Estimated by a model fitted to DFT

According to estimated r2SCAN+rVV10, cubic Ta(100) covered by tetragonal BaNb₄O₆(001) has a work of separation of 2.5 J/m².

According to estimated r2SCAN+rVV10, Fm-3m Ir(100) on P4/nmm WO3(001) (remark: this method failed a lab check: work of separation) has a work of separation of 1 J/m².